Machine-learning estimates, not calculations

surrogate HSE06 hybrid DFT run on 4H-silicon carbide, C on the Si site paired with Ta on the Si site (CSi–TaSi) finished: E_bind for C_Si[0] + Ta_Si[1-] -> (C_Si-Ta_Si)[1-] (positive means attraction) = 0.49 eV
estimated HSE06 hybrid DFT run on α-gallium nitride, Hf on the Ga site paired with Li on the Ga site (HfGa–LiGa) finished: E_bind for Hf_Ga[1+] + Li_Ga[2-] -> (Hf_Ga-Li_Ga)[1-] (positive means attraction) = 1.19 eV